{"compound": "Ba3As14", "space_group": "P21/c", "system": "F_{As} defect, at the chemical potential limit most favorable to the defect", "method": "ML-r2SCAN+rVV10 with HSE06 band edges", "remark": "further charges may be stable", "formation energy with Fermi level in mid gap [eV]": 1.6}
{"compound": "weberite-type Ca2Sb2O7", "system": "H_{i} defect, at the chemical potential limit most favorable to the defect", "method": "ML-r2SCAN with HSE06 band edges", "remark": "further charges may be stable", "formation energy with Fermi level in mid gap [eV]": -0.1}
{"compound": "MgZnSe2", "space_group": "P-43m", "system": "Zn_{Se} defect, at the chemical potential limit most favorable to the defect", "method": "ML-r2SCAN+rVV10 with HSE06 band edges", "remark": "further charges may be stable", "formation energy with Fermi level in mid gap [eV]": 2.8}
{"compound": "SrZnAs2O7", "space_group": "P-1", "system": "interstitial O, in the growth that favours it most", "method": "ML-r2SCAN with HSE06 band edges", "remark": "further charges may be stable", "formation energy with Fermi level in mid gap [eV]": 2.8}
{"compound": "MgTe", "space_group": "F-43m", "system": "Al on Mg's site", "method": "an ML model of the study of a defect (r2SCAN+rVV10, against HSE06's band edges, with one trapped carrier's self-interaction removed)", "remark": "further charges may be stable", "defect's formation energy in mid-gap, under the growth that favours it [eV]": 0.1}
{"compound": "BaGa2O(BO3)2", "space_group": "R32", "system": "B_{Ga} defect, at the chemical potential limit most favorable to the defect", "method": "ML-r2SCAN with HSE06 band edges", "remark": "further charges may be stable", "formation energy with Fermi level in mid gap [eV]": 0.7}
{"compound": "Ba2CaSi2O7", "space_group": "C2/c", "system": "Ca vacancy, in the growth that favours it most", "method": "ML-r2SCAN with HSE06 band edges", "remark": "further charges may be stable", "formation energy with Fermi level in mid gap [eV]": 1.2}
{"compound": "TeO2", "space_group": "P41212", "system": "N_{O} defect, at the chemical potential limit most favorable to the defect", "method": "ML-r2SCAN with HSE06 band edges", "remark": "further charges may be stable", "formation energy with Fermi level in mid gap [eV]": 2.8}
{"compound": "Be2Sn2As3P", "space_group": "C2", "system": "O_{P} defect, at the chemical potential limit most favorable to the defect", "method": "ML-r2SCAN with HSE06 band edges", "remark": "further charges may be stable", "formation energy with Fermi level in mid gap [eV]": 3.3}
{"compound": "orthorhombic Tm2ZrS5", "space_group": "Pnma", "system": "substitutional rhodium on the thulium site, in the growth that favours it most", "method": "ML-r2SCAN+rVV10 with HSE06 band edges", "remark": "further charges may be stable", "formation energy with Fermi level in mid gap [eV]": 1.5}
{"compound": "BaNiTe2", "space_group": "Cmcm", "system": "Ba_{i} defect, at the chemical potential limit most favorable to the defect", "method": "ML-r2SCAN with HSE06 band edges", "remark": "further charges may be stable", "formation energy with Fermi level in mid gap [eV]": 3.5}
{"compound": "CdPbO3", "space_group": "Pnma", "system": "Bi_{Pb} defect", "method": "an ML model of the study of a defect (r2SCAN, against HSE06's band edges)", "remark": "further charges may be stable", "defect's formation energy in mid-gap, under the growth that favours it [eV]": 0.0}
{"compound": "cubic Zn2Ti3O8", "system": "Cl_{O} defect", "method": "an ML model of the study of a defect (r2SCAN, against HSE06's band edges)", "remark": "further charges may be stable", "defect's formation energy in mid-gap, under the growth that favours it [eV]": -0.1}
{"compound": "CdZnGe2P4", "space_group": "I-4", "system": "H_{i} defect", "method": "an ML model of the study of a defect (r2SCAN, against HSE06's band edges)", "remark": "further charges may be stable", "defect's formation energy in mid-gap, under the growth that favours it [eV]": 1.6}
{"compound": "PbS", "space_group": "Cmcm", "system": "Sr on Pb's site", "method": "an ML model of the study of a defect (r2SCAN+rVV10, against HSE06's band edges)", "remark": "further charges may be stable", "defect's formation energy in mid-gap, under the growth that favours it [eV]": 0.3}
{"compound": "BiS2", "space_group": "C2/m", "system": "O on S's site, in the growth that favours it most", "method": "ML-r2SCAN+rVV10 with HSE06 band edges", "remark": "further charges may be stable", "formation energy with Fermi level in mid gap [eV]": 0.8}
{"compound": "YGaO3", "space_group": "P63cm", "system": "Te_{O} defect, at the chemical potential limit most favorable to the defect", "method": "ML-r2SCAN with HSE06 band edges", "remark": "further charges may be stable", "formation energy with Fermi level in mid gap [eV]": 3.2}
{"compound": "CrF3", "space_group": "R-3c", "system": "H_{i} defect, at the chemical potential limit most favorable to the defect", "method": "ML-r2SCAN with HSE06 band edges", "remark": "further charges may be stable", "formation energy with Fermi level in mid gap [eV]": 1.3}
{"compound": "C15H15NO", "space_group": "P21", "system": "interstitial N, in the growth that favours it most", "method": "ML-r2SCAN with HSE06 band edges", "remark": "further charges may be stable", "formation energy with Fermi level in mid gap [eV]": 2.9}
{"compound": "CaSiAsP", "space_group": "P2/c", "system": "Si vacancy, in the growth that favours it most", "method": "ML-r2SCAN with HSE06 band edges", "remark": "further charges may be stable", "formation energy with Fermi level in mid gap [eV]": 1.8}
{"compound": "BaCaO3", "space_group": "R-3", "system": "N on O's site, in the growth that favours it most", "method": "ML-r2SCAN with HSE06 band edges", "remark": "further charges may be stable", "formation energy with Fermi level in mid gap [eV]": 3.0}
{"compound": "Bi4PdO7", "space_group": "C2/m", "system": "O_{i} defect, at the chemical potential limit most favorable to the defect", "method": "ML-r2SCAN+rVV10 with HSE06 band edges", "remark": "further charges may be stable", "formation energy with Fermi level in mid gap [eV]": 0.8}
{"compound": "ZrSi2O6", "space_group": "C2/c", "system": "interstitial Na", "method": "an ML model of the study of a defect (r2SCAN, against HSE06's band edges)", "remark": "further charges may be stable", "defect's formation energy in mid-gap, under the growth that favours it [eV]": -0.8}
{"compound": "LuAl7N8", "space_group": "Cm", "system": "Lu_{Al} defect, at the chemical potential limit most favorable to the defect", "method": "ML-r2SCAN with HSE06 band edges", "remark": "further charges may be stable", "formation energy with Fermi level in mid gap [eV]": 0.9}